Surrogate-model predictions

Formula & Symmetry & System & Functional & Remark & Result \\
\hline
ZnS & F-43m & -1 state of vacancy-assisted Al on Zn sites (with V_Zn), zinc-blende & estimated HSE06 & - & diffusion barrier 1.64 eV \\
2H-WSe2 & - & Al at a site normally held by W and an extra H atom between lattice sites side by side & ML-HSE06 & shallow levels aren't counted & ε(-1/-2) − E_V 0.59 eV \\
α-Al2O3 & - & interstitial Ru atoms in the 0 charge state & ML-estimated HSE06 & - & migration barrier 2.44 eV \\
cubic Sc2O3 & Ia-3 & substitutional As on the Sc site directly beside substitutional Zr on the Sc site & estimated HSE06 & shallow levels aren't counted & transition level above valence band (+3/+1) 2.66 eV \\
GaN & - & interstitial Ag atom with charge +2, wurtzite & ML-estimated r2SCAN & - & kinetic barrier to long-range diffusion 0.81 eV \\
beta-Ga2O3 & C2/m & one Ge atom in place of a host Ga atom in the first coordination shell of an interstitial Cu atom & ML-estimated HSE06 & - & fixed-charge binding energy (q = +2) -0.31 eV \\
wurtzite AlN & - & nearest-neighbour pair of one Al atom in an interstitial position and Mn on the Al sublattice & ML-estimated HSE06 & - & energy lowering upon pairing, Mn_Al(-1) + Al_i(+3) → Mn_Al–Al_i(+2) 3.21 eV \\
silicon & - & interstitial Fe next to interstitial K & ML-predicted HSE06 & - & charge-neutral pair binding energy 0.19 eV \\
wurtzite ZnO & P63mc & one Te atom in place of a host O atom adjacent to F at a site normally held by O & ML-predicted HSE06 & - & binding energy (positive if they attract) (F_O(+1) + Te_O(+1) → F_O–Te_O(+2)) -0.13 eV \\
monoclinic HfO2 & - & Li on the Hf sublattice and substitutional Se on the O site side by side & ML-HSE06 & - & binding energy for Li_Hf(-1) + Se_O(+4) → Li_Hf–Se_O(+3) 5.61 eV \\
monoclinic ZrO2 & P21/c & Zr at a site normally held by O and Ge on the Zr sublattice on neighbouring sites & ML-estimated HSE06 & - & neutral binding energy 3.23 eV \\
h-BN & P63/mmc & Cr at an interstitial site next to a single Re atom replacing B & ML-estimated HSE06 & - & binding energy (positive if they attract) (Re_B(+2) + Cr_i(+2) → Re_B–Cr_i(+4)) -2.18 eV \\
bixbyite Y2O3 & - & S_O substitution beside La substituting for Y & ML-HSE06 & shallow levels aren't counted & transition level above valence band (+4/+2) 0.99 eV \\
rhombohedral LaAlO3 & - & one Al atom in place of a host La atom directly beside the Ga_Al substitutional defect & ML-HSE06 & - & binding energy (Fermi level at the valence band's top) 0.06 eV \\
rock-salt MgO & - & Li_Mg substitution beside Be on the Mg site & ML-predicted HSE06 & - & binding energy for E_F pinned at the valence band's top 0.52 eV \\
zinc-blende GaSb & - & Na on Ga's site next to Si on Sb's site & surrogate HSE06 & - & binding energy evaluated at the conduction band's bottom -0.51 eV \\
C & - & Pd_C–V_C complex with charge -2, diamond-cubic & ML-estimated r2SCAN & - & migration barrier 7.99 eV \\
Hf0.5Zr0.5O2 in hafnia's polar orthorhombic form, with Hf and Zr in alternate (001) planes & - & complex of an aluminum atom occupying a zirconium site and a Si_Zr substitution & ML-estimated HSE06 & shallow levels aren't counted & E(-1/-3) − E_VBM 5.23 eV \\
anatase TiO2 & I41/amd & C on Ti's site next to La on Ti's site & ML-estimated HSE06 & shallow levels aren't counted & 0/-1 ionization level above the VBM 1.35 eV \\
4H-SiC & - & substitutional Ti on the Si site and one Zr atom in place of a host C atom side by side & ML-predicted HSE06 & shallow levels aren't counted & ε(0/-1) above the valence band maximum 2.95 eV \\
bixbyite In2O3 & Ia-3 & first-neighbour pair formed by substitutional Se on the O site and one Mo atom in place of a host In atom & ML-estimated HSE06 & - & energy lowering upon pairing, Mo_In(+1) + Se_O(0) → Mo_In–Se_O(+1) 0.36 eV \\
α-quartz SiO2 & - & first-neighbour pair formed by the B-on-Si substitution and an interstitial Cu atom & ML-HSE06 & - & E_B (neutral) 6.24 eV \\
β-Si3N4 & P63/m & nearest-neighbour configuration of a single As atom replacing N and a single Lu atom replacing Si & ML-HSE06 & - & binding energy in the neutral charge state 1.34 eV \\
SnO2 & P42/mnm & Re migration by the interstitial mechanism, rutile, charge +2 & ML-estimated r2SCAN & - & energy barrier for diffusion (excluding formation) 1.35 eV \\